Q: What does ML-r2SCAN+rVV10 with HSE06 band edges give for the Au(001)/GaPO4(01−12) interface?
A: The Schottky barrier to the conduction band is 2.75 eV.

Task: estimate the ML-r²SCAN result for Ta on AlN(0001).
Answer: areal energy density of the interface 2.03 J m⁻²

Q: What does ML-HSE give for a (001) slab of Ba4 Cu4 F27 V1 Zn2 (space group P-1) (from the bulk band edges)?
A: The ionization energy is 8.50 eV.

Task: estimate the ML-HSE result for a (130) slab of As2 Ba2 Ca1 (space group Cmc21) (from the bulk band edges).
Answer: ionization energy 3.31 eV

Q: What does ML-r2SCAN+U give for F2 K1 O4 Ra1 Si1 V1 (space group Pma2) (remark: without LO-TO splitting)?
A: The highest-frequency Γ mode without LO–TO splitting is 1007 cm⁻¹.

Q: What does ML-r²SCAN give for Li6Ba3Hf26N39 (space group P3)?
A: The bulk modulus B is 147 GPa.

Q: What does ML-r2SCAN with HSE06 band edges give for a Hf2Cu/GaP(001) stack (remark: this method failed a lab check)?
A: The Schottky barrier to the conduction band is 0.98 eV.

Q: What does ML-HSE06 + spin-orbit coupling give for the Hg0.0625Zn0.1875Mg0.75S0.625Te0.375/In0.125Al0.4375Ga0.4375As heterojunction (substrate: InP(001)) (remark: this method failed a lab check)?
A: The barrier height for electrons going from Hg0.0625Zn0.1875Mg0.75S0.625Te0.375 to In0.125Al0.4375Ga0.4375As is -0.20 eV.

Task: estimate the ML-r²SCAN result for Se as a dilute alloying solute in bcc tungsten.
Answer: solution energy relative to the elemental solute 3.00 eV

Q: What does ML-r²SCAN give for the ZrSi–a-HfO2 interface, with 2 O/nm² at the interface (remark: a learned potential made the glass; this method failed a lab check)?
A: The gate electrode EWF is 3.81 eV.

Q: What does ML-r²SCAN give for a (001) slab of La5 N2 O4 (space group Cmcm)?
A: The E_surf is 0.81 J m⁻².

Q: What does ML-r²SCAN give for C8 Co1 Hf12 Sb7 Te1 (space group Pmmn)?
A: The predicted VBM–CBM gap is 0.00 eV.

Task: estimate the ML-r2SCAN with HSE06 band edges result for the Nb_Zr defect in calcium zirconium oxide (CaZrO3) (space group C2/c) (remark: further charges may be stable).
Answer: (+/0) thermodynamic transition level above the valence band edge 4.26 eV

Task: estimate the ML-r2SCAN with HSE06 band edges result for a Sc2Pt/CdSe(0001) stack (remark: this method failed a lab check).
Answer: Schottky barrier to the conduction band -0.55 eV

Q: What does ML-r2SCAN+rVV10 with HSE06 band edges give for the ML WSi2N4/Td-MoTe2 interface (remark: this method failed a lab check)?
A: The Schottky barrier to the conduction band is 1.68 eV.

Q: What does ML-r²SCAN give for Au1 Mo1 Ti2 (space group P4/mmm)?
A: The plasma frequency is 4.56 eV.